# Approximate values from a learned model (not simulated directly)

* monoclinic Al<sub>14</sub>P<sub>8</sub>Te<sub>9</sub>(10-1) (P2<sub>1</sub>): ML-r2SCAN+rVV10 ionization energy 5.4 eV
* tetragonal CdKNaS<sub>4</sub>Sn (I-4), F-for-S substitution (FS): ML-HSE (remark: further charges may be stable) transition level above valence band (0/-1) 2.0 eV
* Pm-3m NdZn(110) on Cmc2<sub>1</sub> Mg<sub>2</sub>PN<sub>3</sub>(100): ML-r2SCAN+rVV10 with HSE06 band edges (remark: this method failed a lab check; 4f levels left out) electron barrier 2.8 eV
* non-crystalline La<sub>0.53</sub>Si<sub>0.47</sub>O<sub>1.349</sub>N<sub>0.257</sub>: ML-HSE (remark: a learned potential made the glass) predicted gap with tail states 4.6 eV
* Y10In3As3 (P-62m): ML-r²SCAN shear modulus 47 GPa
* orthorhombic F<sub>3</sub>KMoO<sub>2</sub> (Imma): ML-HSE predicted band gap 5.1 eV
* non-crystalline 55Ta<sub>2</sub>O<sub>5</sub>–29.5TeO<sub>2</sub>–15.5HfO<sub>2</sub> (mol%): ML-r²SCAN (remark: a learned potential made the glass) static dielectric constant 19
* tetragonal CuInTi(103) (I4mm): ML-RPBE adsorption energy of O by RPBE -2.0 eV